Machine-learning estimates, not calculations

estimated r²SCAN+rVV10 predicts that the WC-type ZrTe(10-10)/tetragonal Hf3Si2(111) interface has a W_sep of 1.53 J m-2.

estimated r²SCAN+rVV10 gives Li(110) on ThO2(111) (fluorite structure) (remark: this method failed a lab check: a work of adhesion's change between two substrates) a W_sep of 0.74 J m-2.

estimated r²SCAN+rVV10 predicts that CoAl(110) bonded to zircon-type HfSiO4(101) (remark: this method failed a lab check: a work of adhesion's change between two substrates) has a W_sep of 1.28 J m-2.

estimated r²SCAN+rVV10 gives the fcc Pt(100)/cubic GaAs(110) interface (remark: this method failed a lab check: work of separation) a W_sep of 3.14 J m-2.

estimated r²SCAN+rVV10 gives the tetragonal TiAlN2(001) [rock salt (100)]/cubic ZrN(100) interface a W_sep of 1.58 J m-2.

estimated r²SCAN+rVV10 gives Sr(001) bonded to thortveitite-type Y2Si2O7(110) (remark: this method failed a lab check: a work of adhesion's change between two substrates) a W_sep of 0.82 J m-2.

estimated r²SCAN+rVV10 gives the fcc Al(100)/tetragonal SrMoO4(001) interface (remark: this method failed a lab check: work of separation) a W_sep of 0.84 J m-2.

estimated r²SCAN+rVV10 gives the trigonal Se(10-10)/tetragonal BaZrN2(001) interface a W_sep of 0.76 J m-2.